# Output of a DFT surrogate for possibly hypothetical materials

When Ba5CaS6 (C2/m) (at 300 K) is calculated with ML-r2SCAN+rVV10, the isotopically pure lattice thermal conductivity is 4 W/(m K).
When Fd-3m C(100) on F-43m GaSb(100) is calculated with ML-r2SCAN+rVV10 with HSE06 band edges, the valence offset (film less substrate) is -0.9 eV.
When the (131) surface plane of CsGdCdTe₃ (Cmcm) is calculated with ML-r2SCAN+U, the ionization potential is 4.8 eV.
We ran ML-HSE on Cr replacing Cd in Cd₂TeS (Cm) (remark: further charges may be stable) and found that its transition level above valence band (+1/0) is 0.2 eV.